Estimates for ideal, clean interfaces

| compound | functional | remark | work of separation [J/m²] |
|---|---|---|---|
| Nb₂Se(100) covered by ScSi(010) | ML-r²SCAN+rVV10 | - | 1.8 |
| PbS(100) covered by RbN₃(001) | ML-r²SCAN+rVV10 | - | 0.3 |
| Cmcm Hf3AlN(010) on Pnma SrCaGe(100) | ML-r²SCAN+rVV10 | this method failed a lab check: work of separation | 1.6 |
| RbI(100) covered by Ba₂ZnBi₂(010) | ML-r²SCAN+rVV10 | - | 0.5 |
| NaYS₂(101̄4) covered by Ti₂N(110) | ML-r²SCAN+rVV10 | this method failed a lab check: work of separation | 1.4 |
| P-3m1 Nd2O2Se(0001) on R-3m NaErS2(0001) | ML-r²SCAN+rVV10 | - | 0.5 |
| V₃B₄(001) covered by Ta₃B₂(110) | ML-r²SCAN+rVV10 | - | 5.2 |
| Cmcm BaPdS2(110) on Pmc21 AlInN2(110) [wurtzite (10-10)] | ML-r²SCAN+rVV10 | - | 1.1 |
| CoPt(101) covered by Ru₅Si₃(010) | ML-r²SCAN+rVV10 | - | 3.8 |
| R3m NiS(11-20) on Fddd Sc2Se3(001) | ML-r²SCAN+rVV10 | this method failed a lab check: work of separation | 1 |
| Mo₃Si(111) covered by Ru(0001) | ML-r²SCAN+rVV10 | - | 5 |
| PtAl(100) covered by Zr₃AlN(021) | ML-r²SCAN+rVV10 | - | 3.5 |